Values estimated by a neural network for materials that may not exist.

Mg9Zn3Cu4Ni18P2 [P4/mmm], (112) surface plane by ML-GGA-PBEsol → E_vac − EF 4.30 eV
CsCo2RhCl8 [R-3] by ML-r²SCAN+U+rVV10 → mh* 7.8 m0
Ti3Nb2MoB4 [P2] by ML-r²SCAN → estimated band gap 0.00 eV
a-Y0.7Nd0.3O1.5 on a 4H-SiC substrate by ML-r²SCAN with hybrid band edges (remark: a learned potential made the glass; this method failed a lab check; 4f levels left out) → electron barrier height -0.15 eV
c-BN(110) with a ScRh3 overlayer by ML-r²SCAN with HSE06 band edges (remark: this method failed a lab check) → electron barrier height 2.96 eV
Bi4GeSe7 [P-3m1], V(Se)^{0}, in the selenium-rich limit by ML-HSE06+D3 → formation energy E_f 1.84 eV
cubic CdSe(110)/cubic SrS(100), fit 2 by ML-r²SCAN+rVV10 with HSE06 band edges → valence band offset ΔEv (positive if lower in SrS) 0.46 eV
crystalline Hf3WC4 on amorphous HfO2 by ML-r²SCAN (remark: a learned potential made the glass; this method failed a lab check) → eWF 3.96 eV
BaCaP4 [Imm2] by ML-r²SCAN → enthalpy of formation -0.93 eV/atom
SiOF2 [Pbcm] by ML-r²SCAN+rVV10 → estimated band gap 7.31 eV
KRbInSbS4 [R-3m] by ML-r²SCAN (remark: without LO-TO splitting) → highest-frequency Γ mode without LO–TO splitting 286 1/cm
Cd3Zn2Se4S [Imm2], V(S) by ML-r²SCAN+rVV10 with HSE06 band edges (remark: further charges may be stable) → trap level Et − Ev (0/-) 2.06 eV
MgAg on SiGe(001) by ML-r²SCAN with HSE06 band edges (remark: this method failed a lab check) → electron barrier height 0.59 eV
orthorhombic NiGe(101)/cubic BeS(110) interface, fit 2 by ML-r²SCAN+rVV10 with HSE06 band edges (remark: this method failed a lab check) → electron barrier height 1.76 eV
F-43m BP(100) on P42/mnm TiO2(110) by ML-r²SCAN+rVV10 with HSE06 band edges → valence band offset ΔEv (positive if lower in TiO2) 2.45 eV
RbCuTe [C2/m] by ML-r²SCAN+rVV10 → effective mass of electrons 0.247 m0
Ge-Se-Ga-Te glass (28 at.% Se, 22 at.% Ga and 18 at.% Te, balance Ge) by ML-r²SCAN (remark: a learned potential made the glass) → low-frequency dielectric constant 18.7
Rb5Li15Mn2O12 [Pnma] by ML-HSE → estimated band gap 3.24 eV
amorphous SiO2/HfO2 interface modified by an oxide layer of 75 at.% Po and 25 at.% Lu on a cation basis by ML-r²SCAN (remark: a learned potential made the glass; this method failed a lab check; the HfO2 is largely crystalline) → threshold voltage shift ΔVth -0.772 V
N2SeS2Te2 [Pnma], (010) surface plane by ML-r²SCAN+rVV10 → surface energy per unit area 0.18 J/m²
suanite (magnesium pyroborate) by ML-r²SCAN → compression modulus 120 GPa
IGO glass (Ga:In = 55:45) by ML-r²SCAN+rVV10 (remark: a learned potential made the glass) → material density 6.05 g/cm^3
SnZrYON glass (16.5 at.% Sn, 13.3 at.% Zr, 6.1 at.% Y, 54.4 at.% O and 9.6 at.% N) by ML-r²SCAN+rVV10 (remark: a learned potential made the glass) → formation energy per atom -2.58 eV/atom
tantalum calcium indium tellurium oxide glass (Ta0.33Ca0.26In0.24Te0.17O1.785) by ML-r²SCAN+rVV10 (remark: a learned potential made the glass) → material density 6.24 g/cm^3